Estimated by a model fitted to DFT

According to ML-estimated HSE06, B on Hf's site next to interstitial O in monoclinic HfO2 (P21/c) has a binding energy Eb ((B_Hf-O_i)[3−] formed from B_Hf[1−] + O_i[2−], positive if bound) of 0.45 eV.